1. Co8IrS8 (#225): ML-r2SCAN meta-GGA vibrational free energy at 100 K 50.9 meV/atom
2. In6Si3Bi12PtS35 (#1): ML-r2SCAN+rVV10 vibrational free energy at 100 K 30.3 meV/atom
3. Nb4Te2O15 (#31): ML-r2SCAN meta-GGA vibrational free energy at 100 K 69.2 meV/atom
4. YBr3 (P63/m): ML-r2SCAN+rVV10 vibrational free energy at 100 K 14.7 meV/atom
5. KAlPO4F (#9): ML-r2SCAN meta-GGA vibrational free energy at 100 K 84.8 meV/atom
6. Ca2PbTe3 (#129): ML-r2SCAN+rVV10 vibrational free energy at 100 K 10.3 meV/atom
7. ZnAg2HgS2Cl2 (P-1): ML-r2SCAN+rVV10 vibrational free energy at 100 K 17.2 meV/atom
8. Sm6Ge3Se14 (P3): ML-r2SCAN+rVV10 vibrational free energy at 100 K 19.5 meV/atom